Approximate values from a learned model for known or invented materials (not simulated directly)

Sr2CeMgS5 in Cmc21 by ML-r2SCAN+rVV10, quasi-harmonic to first order → average linear CTE at room temperature (r2SCAN) 13.4 ppm/°C
Zn20W6ON24Te in P3 by ML-r2SCAN, quasi-harmonic to first order → average linear CTE at room temperature (r2SCAN) 4.8 ppm/°C
La2Fe2S5 in R3m, La hopping between interstitial positions, ion charge: 3, path: the easiest by ML-HSE06 on a learned potential's paths → migration barrier E_m 1.39 eV
monolayer PbI2 on ZrSiSe by ML-r2SCAN+rVV10 → ideal work of separation (unrelaxed) 0.21 J/m²
Ba4Bi2Se in I-42d by ML-r2SCAN+rVV10 → B_0 29.1 GPa
Si3Ge(112) (P-4m2) [diamond structure (110)]/Ba2CaWO6(001) (I4/m) heterojunction by ML-r2SCAN+rVV10 with HSE06 band edges → hole barrier from Si3Ge into Ba2CaWO6 3.31 eV
melt-quenched amorphous Sn–Ga–As–Te–S (12 at.% Sn, 11 at.% Ga, 24 at.% As, 9 at.% Te and 44 at.% S) by ML-r2SCAN+D3 (remark: a learned potential made the glass) → predicted bandgap without tail states 1.52 eV
β-Al1.5In0.25Ga0.25O3–β-Al0.5In0.5GaO3 heterointerface, pseudomorphic on β-In0.25Ga1.75O3(010) by an ML model of a dielectric-dependent hybrid with spin–orbit coupling (remark: this method failed a lab check) → hole barrier from β-Al1.5In0.25Ga0.25O3 into β-Al0.5In0.5GaO3 -0.36 eV